LaGaO3/PbSnO3 on SrTiO3(001); an ML model of a dielectric-dependent hybrid with spin–orbit coupling (remark: this method failed a lab check); valence band offset (LaGaO3 relative to PbSnO3): -0.66 eV
strontium zirconate/barium stannate heterojunction, (001) orientation, at the in-plane lattice constant of SrSnO3; an ML model of a dielectric-dependent hybrid with spin–orbit coupling (remark: this method failed a lab check); valence band offset (SrZrO3 relative to BaSnO3): 0.10 eV
SrZr0.25Sn0.75O3/PbTi0.75Ge0.25O3 heterojunction, (001) orientation, at the in-plane lattice constant of AgNbO3; an ML model of a dielectric-dependent hybrid with spin–orbit coupling (remark: this method failed a lab check); valence band offset (SrZr0.25Sn0.75O3 relative to PbTi0.75Ge0.25O3): -1.74 eV
β-Ga2O3/β-(Al0.75Ga0.25)2O3 heterojunction, (010) orientation, at the in-plane lattice constant of β-Ga2O3; an ML model of a dielectric-dependent hybrid with spin–orbit coupling (remark: this method failed a lab check); valence band offset (β-Ga2O3 relative to β-Al1.5Ga0.5O3): 0.13 eV
Ba0.5Pb0.5Hf0.25Sn0.75O3/sodium antimonate heterojunction, (001) orientation, at the in-plane lattice constant of KNb0.5Sb0.5O3; an ML model of a dielectric-dependent hybrid with spin–orbit coupling (remark: this method failed a lab check); valence band offset (Ba0.5Pb0.5Hf0.25Sn0.75O3 relative to NaSbO3): 0.91 eV
lead titanate/SrSn0.25Ti0.75O3 heterojunction, (001) orientation, at the in-plane lattice constant of KTa0.5Nb0.5O3; an ML model of a dielectric-dependent hybrid with spin–orbit coupling (remark: this method failed a lab check); valence band offset (PbTiO3 relative to SrSn0.25Ti0.75O3): 1.11 eV
β-(Al0.625Ga0.375)2O3/β-Al0.75In0.25GaO3 heterojunction, (−201) orientation, at the in-plane lattice constant of β-Al1.5In0.5O3; an ML model of a dielectric-dependent hybrid with spin–orbit coupling (remark: this method failed a lab check); valence band offset (β-Al1.25Ga0.75O3 relative to β-Al0.75In0.25GaO3): -0.33 eV
PbHf0.5Ge0.5O3/Ba0.5Sr0.5Zr0.25Hf0.75O3 heterojunction, (001) orientation, at the in-plane lattice constant of KTaO3; an ML model of a dielectric-dependent hybrid with spin–orbit coupling (remark: this method failed a lab check); valence band offset (PbHf0.5Ge0.5O3 relative to Ba0.5Sr0.5Zr0.25Hf0.75O3): 1.13 eV
strontium stannate/PbHf0.75Ti0.25O3 heterojunction, (001) orientation, at the in-plane lattice constant of AgTaO3; an ML model of a dielectric-dependent hybrid with spin–orbit coupling (remark: this method failed a lab check); valence band offset (SrSnO3 relative to PbHf0.75Ti0.25O3): -1.68 eV
lead metastannate/PbSn0.5Ti0.5O3 heterojunction, (001) orientation, at the in-plane lattice constant of LaYO3; an ML model of a dielectric-dependent hybrid with spin–orbit coupling (remark: this method failed a lab check); valence band offset (PbSnO3 relative to PbSn0.5Ti0.5O3): -0.17 eV
PbSn0.25Ti0.75O3/strontium stannate heterojunction, (001) orientation, at the in-plane lattice constant of BaSnO3; an ML model of a dielectric-dependent hybrid with spin–orbit coupling (remark: this method failed a lab check); valence band offset (PbSn0.25Ti0.75O3 relative to SrSnO3): 1.37 eV
silver niobate/strontium zirconate heterojunction, (001) orientation, at the in-plane lattice constant of PrScO3; an ML model of a dielectric-dependent hybrid with spin–orbit coupling (remark: this method failed a lab check); valence band offset (AgNbO3 relative to SrZrO3): 1.29 eV
BaZr0.25Ge0.75O3/CaSn0.5Ge0.5O3 heterojunction, (001) orientation, at the in-plane lattice constant of LaScO3; an ML model of a dielectric-dependent hybrid with spin–orbit coupling (remark: this method failed a lab check); valence band offset (BaZr0.25Ge0.75O3 relative to CaSn0.5Ge0.5O3): 0.44 eV
potassium niobate/CaZr0.5Ti0.5O3 heterojunction, (001) orientation, at the in-plane lattice constant of SrTiO3; an ML model of a dielectric-dependent hybrid with spin–orbit coupling (remark: this method failed a lab check); valence band offset (KNbO3 relative to CaZr0.5Ti0.5O3): 0.19 eV
β-Ga2O3/β-Al1.25In0.5Ga0.25O3 heterojunction, (−201) orientation, at the in-plane lattice constant of β-Al0.75In0.5Ga0.75O3; an ML model of a dielectric-dependent hybrid with spin–orbit coupling (remark: this method failed a lab check); valence band offset (β-Ga2O3 relative to β-Al1.25In0.5Ga0.25O3): 0.02 eV
strontium stannate/potassium tantalate heterojunction, (001) orientation, at the in-plane lattice constant of BaTiO3; an ML model of a dielectric-dependent hybrid with spin–orbit coupling (remark: this method failed a lab check); valence band offset (SrSnO3 relative to KTaO3): -0.46 eV